ML-r2SCAN meta-GGA gives NbTi12Al3 (P4/mmm) a states at Fermi level with spin-orbit coupling of 1.0 per eV per atom.

ML-r2SCAN+rVV10 predicts that orthorhombic MnLaTe2 (Immm) has a size of the spin polarisation at Fermi level of 0 %.

ML-r2SCAN+U shifted to the HSE06 gap gives monoclinic CdAuF5 (C2/c) an onset of direct absorption at 1 per μm of 4.3 eV.

ML-r2SCAN meta-GGA gives trigonal Zn2GaAs2 (P-3m1) an interband ε2 (1.25 eV) of 8.

ML-r2SCAN meta-GGA gives cubic Mg3Ni2Al (Fd-3m) a unscreened plasma energy of free electrons of 4.4 eV.

ML-r2SCAN+U predicts that orthorhombic Zn2CoV2O8 (Cmce) has an electron density of states mass of 5 m_e.

ML-r2SCAN meta-GGA gives orthorhombic RuPd6Cd5 (Cmmm) an absorption of a small sphere in water (400 to 700 nm) of 17 μm²/μm³.

ML-r2SCAN+rVV10 with HSE06 band edges predicts that an interstitial H atom in orthorhombic Cd4Te3S (Pmn2_1) (in the growth that favours it most) (remark: further charges may be stable) has a formation energy with Fermi level at valence band top (charge +1) of 0.7 eV.

ML-r2SCAN meta-GGA gives tetragonal MgAlNi2 (P4/mmm) a states at Fermi level of 0.48 per eV per atom.

ML-r2SCAN with HSE06 band edges predicts that Nb3Au2 on ZnS(001) (remark: this method failed a lab check) has a hole barrier of 2.2 eV.

ML-r2SCAN+U shifted to the HSE06 gap gives rhombohedral Ag2SbTc3S8 (R3m) a refractive index at long wavelengths of 3.5.

ML-r2SCAN meta-GGA gives tetragonal La8Ir5Ag (I-4) a states at Fermi level with spin-orbit coupling of 0.28 per eV per atom.

ML-r2SCAN meta-GGA predicts that cubic Zn3MgS4 (P-43m) (at 300 K) has a heat capacity weighted anharmonic linewidth percent of frequency of 1.2.

ML-r2SCAN with HSE06 band edges predicts that a TiZn3 contact on Si (001) (remark: this method failed a lab check) has a hole barrier of 0.8 eV.

ML-r2SCAN+rVV10 predicts that As2Se3 (010) (P2_1/c) on an AlSb (100) (F-43m) substrate has a shortest distance across of 2.5 Å.

ML-r2SCAN meta-GGA predicts that cubic Ti7Mn8Ga (Pm-3m) has a mean interband ε2 from 800 to 2500 nm of 36.